Predictions of a model fitted to DFT for known or invented materials:

[ML-r²SCAN+rVV10 with HSE06 band edges] I4/mcm TlSe(100) on R3m MoS2(0001): valence band step from MoS2 to TlSe = 0.2 eV
[ML-r²SCAN+U] Ca2HfVO6 [P21/c, No. 14]: formation enthalpy = -3.3 eV per atom
[ML-r²SCAN] (001)-oriented Ca2PO3N surface [Pnma, No. 62]: ionisation energy = 4.0 eV
[ML-r²SCAN+rVV10] Rb2LuSc5S10 [C2/m]: conduction-band effective mass = 0.8 m0
[ML-r²SCAN+rVV10] orthorhombic BiCuS2(001)/tetragonal BaWO4(001) (remark: this method failed a lab check): ideal work of separation (W_sep) = 0.5 J/m²
[ML-HSE06 + SOC] interface of In0.9375Ga0.0625As with Al0.4375Ga0.5625Sb grown on GaSb(110) (remark: this method failed a lab check): valence band step from Al0.4375Ga0.5625Sb to In0.9375Ga0.0625As = -0.4 eV
[ML-r²SCAN] YZn8Hf7F48 [R-3, No. 148]: formation enthalpy = -3.5 eV per atom
[ML-r²SCAN+rVV10] Fm-3m NiSi2(110) on P213 RhSi(100), fit 3 (remark: this method failed a lab check): ideal work of separation (W_sep) = 2.3 J/m²